Surrogate-model predictions

LaMg(110) grown on Cs2HgO2(110) by estimated r2SCAN+rVV10 (remark: this method failed a lab check: work of separation) -> work of separation 2.43 J/m²
Hf3Ge2(111) grown on CuAu(110) by estimated r2SCAN+rVV10 -> work of separation 3.36 J/m²
vanadium monoboride (111) with a rhodium(001) overlayer by estimated r2SCAN+rVV10 (remark: this method has passed no lab check, and failed one on pairs that react) -> work of separation 5.86 J/m²
TbHg(110) grown on Ni3Sn4(001) by estimated r2SCAN+rVV10 -> work of separation 2.13 J/m²
MnPd(101) grown on technetium(10-11) by estimated r2SCAN+rVV10 -> work of separation 4.04 J/m²
P-3m1 Sb2Te(0001) on P3112 V6C5(0001) by estimated r2SCAN+rVV10 -> work of separation 1.37 J/m²
Hf5Te4(100) grown on YbIn(110) by estimated r2SCAN+rVV10 -> work of separation 1.28 J/m²
PtSn2(110) grown on ilmenite-type calcium stannate (10-14) by estimated r2SCAN+rVV10 (remark: this method failed a lab check: work of separation) -> work of separation 0.86 J/m²
Pna21 ZnCl2(100) on R-3m CaUO4(01-12) by estimated r2SCAN+rVV10 -> work of separation 0.84 J/m²
I4/mmm In(001) on C2/m NbAs2(001) by estimated r2SCAN+rVV10 -> work of separation 1.87 J/m²
P63/mmc Ti(0001) on P4mm BaTiO3(110) by estimated r2SCAN+rVV10 (remark: this method failed a lab check: work of separation) -> work of separation 2.8 J/m²
molybdenum monocarbide (10-10) grown on VIr3(111) by estimated r2SCAN+rVV10 -> work of separation 5.34 J/m²